Machine-learning estimates for possibly hypothetical materials

We ran ML-r2SCAN with HSE06 band edges on a film of Ca$_{2}$In on InGaAs$_{2}$ (110) (remark: this method failed a lab check) and found that its electron barrier is -0.19 eV.

When a film of AgZn on ZnO (0001) is calculated with ML-r2SCAN with HSE06 band edges (remark: this method failed a lab check), the electron barrier is -0.11 eV.

When ZrIr2 on Si(110), with segregated In is calculated with ML-r2SCAN with HSE06 band edges (remark: this method failed a lab check), the electron barrier is 0.54 eV.

We ran ML-r2SCAN with HSE06 band edges on a film of ScAs on 3C-SiC (110) (remark: this method failed a lab check) and found that its electron barrier is 0.62 eV.

We ran ML-r2SCAN with HSE06 band edges on a film of ScPd$_{2}$Ga on AlAs (001) (remark: this method failed a lab check) and found that its electron barrier is 0.67 eV.

We ran ML-r2SCAN with HSE06 band edges on a film of IrSn on InGaAs$_{2}$ (110) (remark: this method failed a lab check) and found that its electron barrier is 0.01 eV.

When a film of ErAu on 4H-SiC (000$\bar{1}$) is calculated with ML-r2SCAN with HSE06 band edges (remark: this method failed a lab check; 4f levels left out), the electron barrier is 1.83 eV.

When a film of Nb$_{3}$Au on ZnO (000$\bar{1}$) is calculated with ML-r2SCAN with HSE06 band edges (remark: this method failed a lab check), the electron barrier is 0.19 eV.

When a film of PtSn$_{4}$ on AlN (0001) is calculated with ML-r2SCAN with HSE06 band edges (remark: this method failed a lab check), the electron barrier is 2.49 eV.

We ran ML-r2SCAN with HSE06 band edges on a film of ScNi on AlSb (001) (remark: this method failed a lab check) and found that its electron barrier is 0.71 eV.

We ran ML-r2SCAN with HSE06 band edges on a film of NbCo$_{2}$Ga on AlGaN$_{2}$ (0001) (remark: this method failed a lab check) and found that its electron barrier is 1.51 eV.

When a film of YPt$_{2}$ on ZnO (10$\bar{1}$0) is calculated with ML-r2SCAN with HSE06 band edges (remark: this method failed a lab check), the electron barrier is -0.21 eV.

When TiZn2 on GaAs(001) is calculated with ML-r2SCAN with HSE06 band edges (remark: this method failed a lab check), the electron barrier is 0.53 eV.

We ran ML-r2SCAN with HSE06 band edges on ReSi on 6H-SiC(0001) (remark: this method failed a lab check) and found that its electron barrier is 1.03 eV.

When a film of TiGa$_{3}$ on Ga$_{2}$AsP (001) is calculated with ML-r2SCAN with HSE06 band edges (remark: this method failed a lab check), the electron barrier is 1.01 eV.

We ran ML-r2SCAN with HSE06 band edges on HfH2 on Si(110) (remark: this method failed a lab check) and found that its electron barrier is 0.35 eV.

When a film of ZrSi on GaN (10$\bar{1}$0) is calculated with ML-r2SCAN with HSE06 band edges (remark: this method failed a lab check), the electron barrier is 0.80 eV.

We ran ML-r2SCAN with HSE06 band edges on a film of Hf$_{5}$Si$_{3}$ on Si (111) (remark: this method failed a lab check) and found that its electron barrier is 0.43 eV.

We ran ML-r2SCAN with HSE06 band edges on Sc5Si3 on Si(001), with segregated La (remark: this method failed a lab check) and found that its electron barrier is 0.14 eV.

When a film of W on ZnO (10$\bar{1}$0) is calculated with ML-r2SCAN with HSE06 band edges (remark: this method failed a lab check), the electron barrier is -0.10 eV.

We ran ML-r2SCAN with HSE06 band edges on Nb5Sb4 on AlN(0001) (remark: this method failed a lab check) and found that its electron barrier is 2.10 eV.

We ran ML-r2SCAN with HSE06 band edges on HfAl3 on AlGaN2(10-10) (remark: this method failed a lab check) and found that its electron barrier is 1.40 eV.

When a film of CaAl$_{2}$ on AlN (0001) is calculated with ML-r2SCAN with HSE06 band edges (remark: this method failed a lab check), the electron barrier is 2.45 eV.

We ran ML-r2SCAN with HSE06 band edges on a film of MoRh$_{3}$ on β-Ga$_{2}$O$_{3}$ ($\bar{2}$01) (remark: this method failed a lab check) and found that its electron barrier is 0.75 eV.

When Mo2N on N-terminated diamond(110) is calculated with ML-r2SCAN with HSE06 band edges (remark: this method failed a lab check), the electron barrier is 2.68 eV.

When a film of YAu on Ge (100) is calculated with ML-r2SCAN with HSE06 band edges (remark: this method failed a lab check), the electron barrier is 0.22 eV.

When a film of InP$_{3}$ on GaN (10$\bar{1}$0) is calculated with ML-r2SCAN with HSE06 band edges (remark: this method failed a lab check), the electron barrier is 0.77 eV.

We ran ML-r2SCAN with HSE06 band edges on Hf5Si3 on Si(110), with segregated Hf (remark: this method failed a lab check) and found that its electron barrier is 0.34 eV.

We ran ML-r2SCAN with HSE06 band edges on Ti3AlC2 on BP(001) (remark: this method failed a lab check) and found that its electron barrier is 0.86 eV.

When a film of ZrMo$_{2}$ on BeTe (001) is calculated with ML-r2SCAN with HSE06 band edges (remark: this method failed a lab check), the electron barrier is 1.73 eV.

When IrGa on O-terminated diamond(001) is calculated with ML-r2SCAN with HSE06 band edges (remark: this method failed a lab check), the electron barrier is 3.37 eV.

When IrSn2 on c-BN(110) is calculated with ML-r2SCAN with HSE06 band edges (remark: this method failed a lab check), the electron barrier is 2.43 eV.